Estimates, from a fitted model

Columns: ML-estimated Debye temperature θ_D [K]; ML-estimated melting temperature T_m [K]
Ba3Ta2CuO9 (barium tantalum copper oxide) 366 2152
LaFeV0.03As0.97O0.85 307 1764
monoclinic TmNiW2O8 (thulium nickel tungsten oxide) (P2/c) 394 1793
LiAl0.77Zn0.23 475 909
NbOsGe 304 2064
Nb3.79Si0.21 (niobium silicide) 286 2351
intermetallic TiOs2 357 2571
intermetallic Sn2.952Pd0.9349Pt0.0191Au2.094 180 803
intermetallic In4Na15 171 501
Cu0.18HfS0.5Se1.5 222 1656
PtZnP3 (platinum zinc phosphide) 379 1255
intermetallic Cu5Au3 249 1233
intermetallic Al0.9898In0.0202Co0.495Ni0.495 528 1636
intermetallic SrSn3 196 940
intermetallic Co0.06InIr1.02 242 1611
Co3Sb2Se2 299 1159
InS2 (indium sulfide) 248 1121
Na4CdP2 272 1035
CaZn4Ru4O13 502 1561
CdRh3C (cadmium rhodium carbide) 334 1501
orthorhombic K2PdS2 (potassium palladium sulfide) (Cmc21) 256 1084
BaMn2S3 (barium manganese sulfide) 286 1623
tetragonal intermetallic Pd26Ru8In9 (P4/mbm) 264 1389
intermetallic EuNiGa3 260 1192